# Learned estimates of DFT results

Calculations on Pm-3m CsPbBr3(110) on R-3c Al2O3(01-12) with ML-r2SCAN+rVV10 with HSE06 band edges yield an E_v(CsPbBr3) - E_v(Al2O3) of 3.03 eV. With ML-r2SCAN+rVV10 with HSE06 band edges, we obtain for the ThCu2P2(0001)/TeO3(01-12) interface an E_v(ThCu2P2) - E_v(TeO3) of 2.77 eV. With ML-r2SCAN+rVV10 with HSE06 band edges, we obtain for the BaO2(110)/ThCu2P2(10-11) interface an E_v(BaO2) - E_v(ThCu2P2) of -2.43 eV. With ML-r2SCAN+rVV10 with HSE06 band edges, we obtain for the LaGaO3(100)/CdTe(110) interface an E_v(LaGaO3) - E_v(CdTe) of -2.50 eV. With ML-r2SCAN+rVV10 with HSE06 band edges, we obtain for F-43m ZnTe(110) on I-42d AgGaSe2(101) an E_v(ZnTe) - E_v(AgGaSe2) of 0.40 eV. With ML-r2SCAN+rVV10 with HSE06 band edges, we obtain for P4mm PbTiO3(100) on R-3m Bi2Te3(0001) an E_v(PbTiO3) - E_v(Bi2Te3) of -0.44 eV. Calculations on the ScAlN2(110) [wurtzite (10-10)]/Dy2O2Te(103) interface, coincidence cell 2 with ML-r2SCAN+rVV10 with HSE06 band edges (remark: 4f levels left out) yield an E_v(ScAlN2) - E_v(Dy2O2Te) of -1.37 eV. Calculations on the AgYTe2(100)/AlP(110) interface with ML-r2SCAN+rVV10 with HSE06 band edges yield an E_v(AgYTe2) - E_v(AlP) of 0.97 eV. Calculations on the K2Se(111)/HfSe3(001) interface with ML-r2SCAN+rVV10 with HSE06 band edges yield an E_v(K2Se) - E_v(HfSe3) of 0.27 eV. With ML-r2SCAN+rVV10 with HSE06 band edges, we obtain for the InGaP2(100) [zincblende (110)]/cubic CaTiO3(100) interface an E_v(InGaP2) - E_v(CaTiO3) of 2.23 eV. Calculations on the Cu2HgSiTe4(001)/La2O2Te(101) interface with ML-r2SCAN+rVV10 with HSE06 band edges yield an E_v(Cu2HgSiTe4) - E_v(La2O2Te) of -0.01 eV. Calculations on the ZnAl2O4(111)/AgAlO2(11-20) interface with ML-r2SCAN+rVV10 with HSE06 band edges yield an E_v(ZnAl2O4) - E_v(AgAlO2) of -0.65 eV. With ML-r2SCAN+rVV10 with HSE06 band edges, we obtain for the ZnGeO3(0001)/Ca4Sb2O(001) interface an E_v(ZnGeO3) - E_v(Ca4Sb2O) of -3.96 eV. Calculations on F-43m InP(100) on Immm CsO(011) with ML-r2SCAN+rVV10 with HSE06 band edges yield an E_v(InP) - E_v(CsO) of -0.26 eV. With ML-r2SCAN+rVV10 with HSE06 band edges, we obtain for the PbF2(111)/MoSe2(0001) interface an E_v(PbF2) - E_v(MoSe2) of -2.06 eV. Calculations on I41/a SrMoO4(112) on P63/mmc MoTe2(0001), fit 2 with ML-r2SCAN+rVV10 with HSE06 band edges yield an E_v(SrMoO4) - E_v(MoTe2) of -3.13 eV.